A machine-learned model estimated all of the following values to approximate the stated functional; they are not calculations or measurements. Some random noise has been added.

Using surrogate HSE06, we find that the trap binding energy (last interstitial only, all species neutral, positive if trapped) for the complex formed when one Cr atom in an interstitial position joins the NV cluster in Si (Fd-3m) is about 2.8 eV.
The surrogate r2SCAN number for the relaxed interfacial work of separation of Ag(111) in contact with fluorite-type CoSi2(111) across an interface containing an amount of Mg equivalent to 0.67 ML (remark: not checked against measurements) is about 1.99 J/m².
We consider Au(001) on O-ended PtCoO2(0001) (delafossite structure) with 0.60 ML of Cl where the two meet (remark: not checked against measurements), for which the surrogate r2SCAN relaxed film-substrate work of separation is 0.03 J/m2.
For Ag(111) deposited over an amount of C equivalent to 0.83 ML on ZrO2(001) (tetragonal zirconia structure) (remark: not checked against measurements), we find the surrogate r2SCAN work of separation (relaxed separated slabs minus the joined interface, per unit area, with the impurity on its preferred side) to be 0.3 J/m2.
Entry for an extra Li atom between lattice sites directly beside an extra W atom between lattice sites in hexagonal La2O3 (remark: all defects neutral): surrogate HSE06 binding energy = -0.2 eV.
The surrogate r2SCAN functional places the interfacial dopant segregation energy for the C_Si substitutional defect at the buried interface of Lu-covered Si(110) (remark: an idealized interface) at -1.1 eV.
Next is the 1NN complex of Ca substituting for Al with substitutional C on the O site in θ-Al2O3, where surrogate HSE06 puts the defect binding energy (pair and separate parts all uncharged, positive means bound) at 0.7 eV.
Property: best-site segregation energy; system: CaSi (CrB type) on SiGe(001) with the Cl interstitial at the interface (remark: an idealized interface); surrogate r2SCAN value: about -4.3 eV.
